Task: estimate the ML-r2SCAN result for AgScHfSe4 in Imma.
Answer: estimated V(∂E_g^dir/∂V) 2.49 eV

Q: What does ML-r²SCAN+U give for Ni2Cr2Ge2O9 in P-3c1?
A: The estimated V(∂E_g^dir/∂V) is -2.50 eV.

Q: What does ML-r²SCAN+U give for MnSn2TaO8 in Cmmm?
A: The estimated V(∂E_g^dir/∂V) is 0.09 eV.

Q: What does ML-r²SCAN+U give for magnesium titanate in P1?
A: The estimated V(∂E_g^dir/∂V) is -0.88 eV.

Q: What does ML-r2SCAN give for Ca2Ru7O18 in P-1?
A: The estimated V(∂E_g^dir/∂V) is 0.61 eV.

Q: What does ML-r²SCAN+rVV10 give for Sr2SnTe3 in C2?
A: The estimated V(∂E_g^dir/∂V) is 2.06 eV.

Q: What does ML-r2SCAN give for V2MoS4O4 in C2/m?
A: The estimated V(∂E_g^dir/∂V) is 0.19 eV.

Task: estimate the ML-r2SCAN result for Li2ZnZrO4 in I-4m2.
Answer: estimated V(∂E_g^dir/∂V) -0.74 eV